Machine-learning estimates, not calculations

compound  symmetry  system  theory  remark  result
Si2N2O  Cmc21  Mg on Si's site next to N on O's site  ML-predicted HSE06  -  pairing energy for (Mg_Si–N_O)⁺¹ formed from Mg_Si⁺¹ + N_O⁰ (positive means attraction) 2.3 eV
molybdenite (MoS₂)  P6₃/mmc, no. 194  complex of a Hf substitutional on Mo and Mn in an interstitial position  ML-predicted HSE06  -  pairing energy for (Hf_Mo–Mnᵢ)⁺¹ formed from Hf_Mo⁻¹ + Mnᵢ⁺² (positive means attraction) 1.47 eV
HfSiO4  I41/amd  Sc on Si's site next to Zr on Hf's site  ML-estimated HSE06  -  pairing energy for Fermi energy at mid-gap (positive means attraction) 0.1 eV
HfO₂  Pca2₁, no. 29  complex of a Fe substitutional on Hf and an Y substitutional on Hf  surrogate HSE06  -  pairing energy for (Fe_Hf–Y_Hf)⁻² formed from Fe_Hf⁻¹ + Y_Hf⁻¹ (positive means attraction) -0.07 eV
alpha-quartz SiO₂  -  complex of a C substitutional on O and C in an interstitial position  ML-predicted HSE06  shallow levels aren't counted  (-4/-2) transition level above the valence band 7.61 eV
Si  -  complex of Mg at a substitutional site and Sn at a substitutional site  ML-predicted HSE06  shallow levels aren't counted  (-2/-1) double acceptor level above the valence band 0.93 eV
cubic diamond (C)  -  complex of Si at a substitutional site and Li in an interstitial position  surrogate HSE06  -  pairing energy for Fermi energy at mid-gap (positive means attraction) 0.22 eV
θ-Al₂O₃  C2/m, no. 12  diffusion of interstitial As, q = +5  surrogate r2SCAN  -  migration barrier 2.42 eV